Values estimated by a neural network for known or invented materials.

compound	symmetry	case	method	remark	result
glassy SiO₂–K₂O–GeO₂–MgO (81.3 mol% SiO₂, 7 mol% K₂O, 6.4 mol% GeO₂, 5.3 mol% MgO)	-	-	ML-r²SCAN+rVV10	a learned potential made the glass	formation energy -2.85 eV/atom
tin(100)/monolayer MoSi₂N₄ contact	-	-	ML-r²SCAN+rVV10	-	unrelaxed work of separation 0.32 J/m²
amorphous Fe87B7Au6	-	-	ML-r2SCAN	a learned potential made the glass	density 8.28 g/cm³
HAsO₂	Pna2₁	-	ML-r²SCAN+rVV10	-	mean electron mass 1.50 electron masses
Mo₂SmLiO₈	P2/c	-	ML-r2SCAN	-	mean electron mass 4.5 electron masses
R-3m PtCoO2(0001) on P4/nmm TaMoN(001)	-	-	ML-r²SCAN+rVV10	this method failed a lab check	work of separation 4.39 J/m²
P63/m Sr3GaN3(0001) on Aea2 Si2CN4(100), fit 2	-	-	ML-r²SCAN+rVV10 with HSE06 band edges	-	valence offset (film less substrate) 1.15 eV
glassy P₆₅C₁₃N₅H₁₇ (at.%, ρ = 1.783 g/cm³)	-	-	ML-r²SCAN+rVV10	a learned potential made the glass	Young's modulus 45.6 GPa
amorphous Zr17Sn15Se68	-	-	ML-r²SCAN+rVV10	a learned potential made the glass	Young's modulus 28.3 GPa
Si₁₁H₁₅BF₂	P1̄	-	ML-r²SCAN+rVV10	-	mean electron mass 1.45 electron masses
CuCl₂O₆	P2₁	-	ML-r²SCAN+U	-	shear modulus 12.1 GPa
Mg₄GeN₄ (111)	P1̄	-	ML-r2SCAN	-	surface energy 1.52 J/m²
PZT 50/50 (110) [perovskite (100)] covered by cubic cadmium sulfide (110)	-	-	ML-r²SCAN+rVV10	this method failed a lab check	work of separation 0.76 J/m²
Bi4SiSe7	P-3m1	interstitial H	an ML model of the study of a defect (r²SCAN+rVV10, against HSE06's band edges)	further charges may be stable	defect's formation energy in mid-gap, under the growth that favours it 0.83 eV
glassy Si₀.₇₆Y₀.₂₄O₁.₅₉N₀.₂	-	-	an ML model of a learned potential	-	density 3.04 g/cm³
LaGaO3/NaSbO3 on AgTaO3(001)	-	-	an ML model of a dielectric-dependent hybrid + spin-orbit coupling	this method failed a lab check	electron barrier from the first layer into the second -3.21 eV